Formula	Space group	System	Functional	Remark	Result
WSe<sub>2</sub>(0001) covered by Hf(10-10)	-	-	ML-r²SCAN+rVV10 with HSE06 band edges	this method failed a lab check	n-type SBH 0.56 eV
Li<sub>5</sub>Ba<sub>6</sub>Cu<sub>5</sub>MgGe<sub>4</sub>Si<sub>2</sub>S<sub>24</sub>	#3	-	ML-r2SCAN	-	r2SCAN electronic dielectric constant 5.42
Rb<sub>6</sub>Br<sub>2</sub>Cl<sub>3</sub>F	#12	(010) face, from the bulk band edges	ML-r²SCAN+rVV10	-	ionisation energy 5.83 eV
Y<sub>2</sub>NiSe	#63	-	ML-r²SCAN+rVV10	without LO-TO splitting	highest-frequency Γ mode without LO–TO splitting 224 1/cm
Ga	#225	isolated Al solute atom	ML-r2SCAN	-	enthalpy of solution from the pure element 0.20 eV
In<sub>4</sub>SiSb<sub>2</sub>Te	#121	(001) face	ML-r²SCAN+rVV10	-	ionisation energy 4.77 eV
amorphous W<sub>42</sub>P<sub>27</sub>Ti<sub>21</sub>Ta<sub>10</sub>	-	-	ML-r2SCAN	a learned potential made the glass; the modulus is about 15% above a fully relaxed glass's	modulus of elasticity in tension 201 GPa
Ti<sub>3</sub>Ni<sub>2</sub>In<sub>3</sub>	#189	-	ML-HSE06	-	predicted energy gap 0.00 eV
AgLuMg<sub>30</sub>O<sub>32</sub>	#123	-	ML-r²SCAN+U	-	shear elastic modulus 123 GPa
FeNiSi<sub>4</sub>	#123	silicon diffusing interstitially, path: the easiest	ML-r²SCAN on a learned potential's paths	-	migration barrier 1.24 eV
Pd5AuSn	P4/mmm	(110) surface	ML-r2SCAN	-	E<sub>vac</sub> − E<sub>F</sub> 4.80 eV
Dy3Sb5O12	I-43m	-	ML-HSE06	-	ε<sub>inf</sub> 4.43
Rb<sub>6</sub>PdB<sub>2</sub>	#166	(10-17) face	ML-r2SCAN	-	E<sub>surf</sub> 0.09 J/m^2
Y<sub>9</sub>ScIn<sub>3</sub>AgW<sub>2</sub>O<sub>26</sub>	#25	-	ML-r2SCAN	-	effective mass of holes 7.0 mₑ
Cd<sub>3</sub>SO<sub>5</sub>	#14	-	ML-r²SCAN+rVV10	-	ΔE<sub>f</sub> -1.39 eV per atom
Ga<sub>0.0625</sub>In<sub>0.9375</sub>As/In<sub>0.3125</sub>Al<sub>0.5625</sub>Ga<sub>0.125</sub>As interface (substrate: AlAs<sub>0.5625</sub>Sb<sub>0.4375</sub>(001))	-	-	ML-HSE06+SOC	this method failed a lab check	valence band lineup (first layer measured from the second layer) 0.35 eV
MgCoGa<sub>2</sub>	#63	-	ML-r2SCAN	-	shear elastic modulus 44.9 GPa
largely disordered Pt<sub>3</sub>Sr electrode on amorphous HfO<sub>2</sub>, with 4.5 interfacial O atoms per nm²	-	-	ML-r2SCAN	a learned potential made the glass; this method failed a lab check	WF_eff 4.97 eV
Y<sub>2</sub>Ge<sub>2</sub>O<sub>7</sub>(001) covered by HoMg(110)	-	-	ML-r²SCAN+rVV10 with HSE06 band edges	this method failed a lab check; 4f levels left out	n-type SBH 0.67 eV
LaMg<sub>2</sub>VN<sub>4</sub>	#4	molybdenum on the vanadium site	ML-r²SCAN with HSE06 band edges	further charges may be stable	charge-state transition level (−/0) referenced to the VBM 3.11 eV
YIn<sub>3</sub> contact to BP(110)	-	-	ML-r2SCAN	-	interfacial energy 1.22 J/m^2
amorphous 29.6B<sub>2</sub>O<sub>3</sub>–59.2SiO<sub>2</sub>–11.3Na<sub>2</sub>O (mol%)	-	-	ML-r²SCAN+rVV10	a learned potential made the glass	modulus of elasticity in tension 41.3 GPa
In<sub>5</sub>Ag<sub>4</sub>As<sub>4</sub>Au<sub>5</sub>	#42	-	ML-r2SCAN	-	ω<sub>p</sub> 3.90 eV
SrScSb	#129	-	ML-r²SCAN+rVV10	-	predicted energy gap 0.00 eV